Fm-3m CrN(100) on I4/mmm Na2HgO2(110) by ML-r2SCAN+rVV10 → interfacial dipole energy 0.92 eV